Machine-learning estimates, not calculations

ML-predicted r2SCAN+rVV10 run on film of D022 NbGa3(001) on orthorhombic Zn2SnO4(001) [spinel (100)] (remark: this method failed a lab check: work of separation) finished: work of separation (WoS) = 1.54 J/m^2
ML-predicted r2SCAN+rVV10 run on film of cubic YIr2(100) on tetragonal Ba3TiS5(001) (remark: this method failed a lab check: work of separation) finished: work of separation (WoS) = 1.31 J/m^2
ML-predicted r2SCAN+rVV10 run on film of CaCu5-type ThIr5(10-10) on rhombohedral MoS2(0001) (remark: this method failed a lab check: work of separation) finished: work of separation (WoS) = 1.68 J/m^2
ML-predicted r2SCAN+rVV10 run on film of tetragonal TaAs(103) on orthorhombic NiGe(001) finished: work of separation (WoS) = 2.22 J/m^2
ML-predicted r2SCAN+rVV10 run on film of MoSi2-type TaNi2(001) on tetragonal GeO2(100) (remark: this method failed a lab check: work of separation) finished: work of separation (WoS) = 1.62 J/m^2
ML-predicted r2SCAN+rVV10 run on film of orthorhombic SrZrO3(010) on orthorhombic BiInO3(110) finished: work of separation (WoS) = 1.47 J/m^2
ML-predicted r2SCAN+rVV10 run on Hf(0001) on S-ended Ti2SC(0001) (211 MAX structure) (remark: this method has passed no lab check, and failed one on pairs that react) finished: interfacial cleavage energy = 3.46 J/m^2
ML-predicted r2SCAN+rVV10 run on film of kesterite Cu2ZnGeTe4(001) on orthorhombic KAuO2(010) finished: work of separation (WoS) = 0.48 J/m^2
ML-predicted r2SCAN+rVV10 run on Pb(111)–PdCoO2(01−11) interface (remark: this method has passed no lab check, and failed one on pairs that react) finished: interfacial cleavage energy = 1.66 J/m^2
ML-predicted r2SCAN+rVV10 run on Rh(111) on Al-ended AlB2(0001) (aluminium diboride structure) (remark: this method has passed no lab check, and failed one on pairs that react) finished: interfacial cleavage energy = 5.14 J/m^2
ML-predicted r2SCAN+rVV10 run on Hf(0001)–SrSnO3(001) interface (remark: this method failed a lab check: a work of adhesion's change between two substrates) finished: interfacial cleavage energy = 4.68 J/m^2
ML-predicted r2SCAN+rVV10 run on film of orthorhombic ZrPtGe(001) on hexagonal CdS(10-10) (remark: this method failed a lab check: work of separation) finished: work of separation (WoS) = 1.61 J/m^2